Estimates for ideal, clean interfaces

estimated r2SCAN+rVV10 run on TiH2(112) grown on FeRh(100) finished: work of separation = 3.2 J/m²
estimated r2SCAN+rVV10 run on TiSi2(001) (Cmcm) grown on MnO2(110) (remark: this method failed a lab check: work of separation) finished: work of separation = 2.5 J/m²
estimated r2SCAN+rVV10 run on K(100) grown on NaMgF3(101) (remark: this method failed a lab check: work of separation) finished: work of separation = 0.3 J/m²
estimated r2SCAN+rVV10 run on P-3m1 Co2AlSi2(0001) on R3m KNO3(11-20) (remark: this method failed a lab check: work of separation) finished: work of separation = 0.6 J/m²
estimated r2SCAN+rVV10 run on Cu2ZnGeSe4(101) grown on CsCl(110) finished: work of separation = 0.3 J/m²
estimated r2SCAN+rVV10 run on YF3(010) grown on LaP(100) finished: work of separation = 0.5 J/m²
estimated r2SCAN+rVV10 run on RbLaO2(0001) grown on monoclinic BiVO4(110) finished: work of separation = 0.5 J/m²
estimated r2SCAN+rVV10 run on I-43d Y2C3(100) on P-4m2 InGaAs2(001) [zincblende (100)] (remark: this method failed a lab check: work of separation) finished: work of separation = 2 J/m²
estimated r2SCAN+rVV10 run on Nb4O5(100) grown on YB2(10-11) finished: work of separation = 3.7 J/m²
estimated r2SCAN+rVV10 run on MnPt(101) grown on RuB2(100) finished: work of separation = 3.6 J/m²
estimated r2SCAN+rVV10 run on Ba4As2O(001) grown on Cu2CdSnS4(001) finished: work of separation = 0.8 J/m²
estimated r2SCAN+rVV10 run on F-43m BeTe(111)B on P-3m1 AgScSe2(0001) finished: work of separation = 1.1 J/m²